formula  symmetry  system  method  remark  result
(11$\bar{2}$0)-oriented rhombohedral intermetallic Al$_8$Ga surface  R$\bar{3}$  -  ML-r2SCAN  -  surface energy 0.90 J/m²
Si–Al–La–O–N glass (24.3 at.% Si, 10.2 at.% Al, 8.1 at.% La, 20.1 at.% O and 37.3 at.% N)  -  -  ML-r2SCAN with HSE06's shift  a learned potential made the glass; this method failed a lab check  predicted Tauc gap 4.39 eV
α-In$_2$Se$_3$ monolayer (octahedral In down) supported on Pd(111)  -  -  ML-r2SCAN+rVV10  -  unrelaxed work of separation 1.64 J/m²
Mg–Si–Al–Ti–O glass (16.2 at.% Mg, 11.3 at.% Si, 10.1 at.% Al, 2.8 at.% Ti and 59.6 at.% O)  -  -  ML-r2SCAN  a learned potential made the glass  predicted gap with tail states 3.52 eV
monoclinic LiMg$_2$AgF$_6$ (lithium magnesium silver fluoride)  C2/c  -  ML-r2SCAN+U  -  formation energy -3.13 eV per atom
(0001)-oriented rhombohedral Zr$_7$B$_8$N$_3$ surface  R3m  -  an ML model of the study of adsorption in HSE06+D4 (starting from r2SCAN's structures)  -  adsorption energy of Cl by HSE06+D4 -2.78 eV
NbGa$_3$/β-Ga$_2$O$_3$(001) Schottky junction  -  -  ML-r2SCAN  -  interface energy 1.50 J/m²
La0.5Y0.5Al0.5In0.5O3/YGa0.75Lu0.25O3 on Ba0.5Sr0.5TiO3(001)  -  -  an ML model of a dielectric-dependent hybrid with spin–orbit coupling  this method failed a lab check  hole barrier from the first layer into the second -0.18 eV
Fm-3m Co2MnGe(100) on F-43m BeSe(100)  -  -  ML-r2SCAN+rVV10 with HSE06 band edges  this method failed a lab check  electron barrier 1.86 eV
GaSb–Cd$_{0.375}$Hg$_{0.625}$S heterointerface (substrate: In$_{0.7}$Al$_{0.3}$As(001))  -  -  ML-HSE06 with spin–orbit coupling  this method failed a lab check  electron barrier from the first layer into the second -1.18 eV
Ir(111) on Nb2O5(111) (B-type pentoxide structure)  -  -  ML-r2SCAN+rVV10  this method failed a lab check  work of separation 1.20 J/m²
Cs$_2$S(001) [Pnma]/NaScO$_2$(10$\bar{1}$4) [R$\bar{3}$m] interface  -  -  ML-r2SCAN+rVV10  this method failed a lab check  work of separation 0.33 J/m²
tetragonal intermetallic Y$_3$Pd$_{12}$Sn  P4/mmm  -  ML-r2SCAN  -  formation energy -0.78 eV per atom
R-3m RbSmSe2(10-14) on P-3m1 MgAl2C2(10-11)  -  -  ML-r2SCAN+rVV10 with HSE06 band edges  4f levels left out  valence offset (film less substrate) -1.24 eV
monoclinic Ca$_2$NiVO$_6$ (calcium nickel vanadium oxide)  P2$_1$/m  (100) face  ML-RPBE  -  adsorption energy of H by RPBE -1.87 eV
Al–Y–Ga–Sc–O glass (17.2 at.% Al, 10 at.% Y, 7.6 at.% Ga, 5.2 at.% Sc and 60 at.% O)  -  -  an ML model of a learned potential  -  density 3.96 g/cm³
amorphous Mn59Mo20Si15B6  -  -  ML-r2SCAN  a learned potential made the glass  density 6.77 g/cm³
Sc$_5$Si$_3$/Si(111) Schottky junction, with Sn segregation  -  -  ML-r2SCAN  -  interface energy 0.69 J/m²
Ag$_2$BaGeS$_4$(100) [I$\bar{4}$2m]/SrSb$_2$O$_6$(10$\bar{1}$1) [P$\bar{3}$1m] heterojunction  -  -  ML-r2SCAN+rVV10 with HSE06 band edges  -  valence offset (film less substrate) 3.53 eV
PuGe2  Fd-3m  -  ML-r2SCAN  -  plasma frequency 2.27 eV
RuOs3O8  Immm  (001) surface  ML-r2SCAN  -  surface energy 1.69 J/m²
Na$_{0.5}$Ag$_{0.5}$Ta$_{0.5}$Nb$_{0.5}$O$_3$–LaAlO$_3$ heterointerface (substrate: PbGeO$_3$(001))  -  -  an ML model of a dielectric-dependent hybrid with spin–orbit coupling  this method failed a lab check  electron barrier from the first layer into the second 2.01 eV
rhombohedral BiCdIn$_2$O$_6$ (bismuth cadmium indium oxide)  R3  -  ML-PBEsol  -  resistivity at 300 K 69 μΩ cm
rhombohedral BaCd$_8$Ni$_{18}$O$_{27}$ (barium cadmium nickel oxide)  R$\bar{3}$m  -  ML-G0W0 with spin-orbit coupling  -  predicted band gap 2.09 eV